At the ML-r2SCAN+U level, double perovskite Pr2NiMnO6 shows a formation energy of -2.8 eV per atom.

At the ML-r2SCAN+U level, CoBaO(PO4) (Cc) shows a formation energy of -2.4 eV per atom.

According to ML-r2SCAN, Nd2CuPb (P42/mnm) has a formation energy of -0.4 eV per atom.

At the ML-r2SCAN+rVV10 level, Ag6CdCl8 (Fm-3m) shows a formation energy of -0.8 eV per atom.

According to ML-r2SCAN+rVV10, Bi3CeS6 (C2) has a formation energy of -0.9 eV per atom.

At the ML-r2SCAN level, Mg14HfZr (Pm) shows a formation energy of 0.1 eV per atom.

According to ML-r2SCAN, Sr3RhTi2O9 (P-3m1) has a formation energy of -2.9 eV per atom.

According to ML-r2SCAN+U, Na2BaPdO4 (P2/m) has a formation energy of -1.6 eV per atom.

At the ML-r2SCAN level, ordered Al1.5In0.5Ga6Ag (P-3m1) shows a formation energy of 0.1 eV per atom.

According to ML-r2SCAN, Ba3Sr2Mg3 (C2/m) has a formation energy of 0.0 eV per atom.

According to ML-r2SCAN+rVV10, Cs4YbSn2Te6 (C2) has a formation energy of -1.0 eV per atom.

According to ML-r2SCAN, V3Hg (I4/mmm) has a formation energy of 0.1 eV per atom.

According to ML-r2SCAN, Al2LiO5 (C2/c) has a formation energy of -2.4 eV per atom.

According to ML-r2SCAN, Zn2IrPtRh12 (R-3m) has a formation energy of -0.1 eV per atom.

At the ML-r2SCAN level, Pd8H7 (Fm-3m) shows a formation energy of -0.1 eV per atom.

According to ML-r2SCAN, Y2PaTi10Al4C8 (P-6m2) has a formation energy of -0.8 eV per atom.

At the ML-r2SCAN level, TiGeNOF9 (P212121) shows a formation energy of -2.6 eV per atom.

At the ML-r2SCAN level, Ta2Al5As (Pbam) shows a formation energy of -0.2 eV per atom.

At the ML-HSE06 level, CsTb2CuSe4 (Cmcm) shows a formation energy of -1.8 eV per atom.

At the ML-r2SCAN+rVV10 level, Cs4AuH2Cl (P21) shows a formation energy of -0.7 eV per atom.

According to ML-r2SCAN+rVV10, K3Sr2PaSe6 (P3m1) has a formation energy of -1.9 eV per atom.

According to ML-r2SCAN+U, RbGa4O8 (P21/c) has a formation energy of -1.8 eV per atom.

At the ML-r2SCAN+rVV10 level, Co5Sr3Cd2 (P4/mbm) shows a formation energy of 0.1 eV per atom.

According to ML-r2SCAN, Sr2Au2Sn (R3) has a formation energy of -0.8 eV per atom.